Estimates, from a fitted model

Columns: ML-estimated thermal conductivity [W m⁻¹ K⁻¹]; ML-estimated volume per atom [Å³]
Sc2Ge2O7 (scandium digermanate) 7.2 12.1
La3Fe4.8Co0.2O12 3.64 12.7
P-1 Li4V2S7 1.74 19.1
PO2 5.0 13.5
K2Ge2O5 (potassium digermanate) 2.69 16.3
Cr3Gd5O12 3.37 12.2
TlPb2Br5 (thallium dilead pentabromide) 0.358 31
Ag3GeP7 1.56 19.4